## CaHfPt (space group P4/nmm)
ML-r²SCAN+rVV10 results
ΔH_f: -0.83 eV/atom

## C2H5N4Cl (space group P21)
ML-r²SCAN+rVV10 results
ΔH_f: -0.18 eV/atom

## (NH3Br)2(Br2) (space group C2/m)
ML-rev-vdW-DF2 results
ΔH_f: -0.37 eV/atom

## Li8GeO3N2 (space group I-4m2)
ML-r²SCAN results
ΔH_f: -1.42 eV/atom